Machine-learning estimates, not calculations

Within ML-HSE06, a W_Hf substitution next to interstitial Li in monoclinic HfO2 (remark: shallow levels aren't counted) is found to have a transition level above valence band (+1/0) of 4.51 eV.